None of the values below was calculated or measured; each is a machine-learned estimate of what the named method would yield. Some random noise has been added.

Note that the ML-r2SCAN meta-GGA bulk-to-interface transfer energy (dopant energy at the best interface site minus that in the semiconductor) for an extra ruthenium atom between lattice sites at the boundary between Si(110) and a film of V3Ge (remark: an idealized interface) is -2.7 eV.
Q: What is the ML-r2SCAN meta-GGA bulk-to-interface segregation energy for the carbon-on-Si substitution at the boundary between Si(110) and a film of NiSi2 (fluorite type) (remark: an idealized interface)? A: 0.1 eV.
The ML-r2SCAN meta-GGA segregation energy (dopant energy at the best interface site minus that inside the semiconductor) for the ScPd3 (relaxed from COD 1523568)/Si(111) interface with the H_i defect (remark: an idealized interface) is -0.8 eV.
Checked the ML-r2SCAN meta-GGA interfacial segregation energy for interstitial chlorine located at the Si(110)/Ni3Ge boundary (remark: an idealized interface) and got -1.5 eV.
In the ML-r2SCAN meta-GGA description of the lithium interstitial sitting between the Sn film and the Ge(111) surface (remark: an idealized interface), the bulk-to-interface segregation energy is -0.4 eV.
Our ML-r2SCAN meta-GGA estimate of the dopant segregation energy for the tantalum interstitial sitting between the Er5Si3 (Mn5Si3 type) film and the SiGe(001) surface (remark: an idealized interface) is about -2.3 eV.
Based on ML-r2SCAN meta-GGA, the interfacial segregation energy for gold at an interstitial site at the interface of Si(001) with an overlayer of Nb3Sn (remark: an idealized interface) is estimated at -3.2 eV.
In the ML-r2SCAN meta-GGA description of a single carbon interstitial at an interface site in the NiGa/Si(111) stack (remark: an idealized interface), the segregation energy per dopant atom is -2.1 eV.
If ML-r2SCAN meta-GGA is used for an extra gold atom between lattice sites located at the Si(110)/ScAg boundary (remark: an idealized interface), the resulting segregation energy (energy change on moving the dopant from inside the semiconductor to its most stable interface site) is about -3.1 eV.
With the ML-r2SCAN meta-GGA functional, the interface segregation energy for the Cu (fcc)/SiGe(110) interface with boron at a site normally held by Si (remark: an idealized interface) works out to -0.2 eV.
Within ML-r2SCAN meta-GGA, the segregation energy (energy change on moving the dopant from inside the semiconductor to its most stable interface site) for one silver atom in an interstitial position in the interfacial region of PtAl2/Ge(001) (remark: an idealized interface) comes to about -1.95 eV.
If you need the energy of segregation (dopant at the optimal interface site minus dopant in the semiconductor) for an extra scandium atom between lattice sites placed at the V5Si3-on-SiGe(110) interface (remark: an idealized interface), ML-r2SCAN meta-GGA gives -2.4 eV.
The ML-r2SCAN meta-GGA number for the segregation energy (dopant energy at the best interface site minus that inside the semiconductor) of a single titanium interstitial placed at the BaGe (relaxed from COD 2311050)-on-Si(001) interface (remark: an idealized interface) is about -0.6 eV.
If you need the best-site segregation energy for the Sn_Ge substitutional defect at the Ge(001) face beneath a layer of Os (hcp) (remark: an idealized interface), ML-r2SCAN meta-GGA gives -0.2 eV.
Here the minimum segregation energy (interface minus semiconductor interior, at the most favourable site) for substitutional bismuth at the junction of HfN (rock salt) and Si(001) (remark: an idealized interface) is given by ML-r2SCAN meta-GGA as about -0.28 eV.
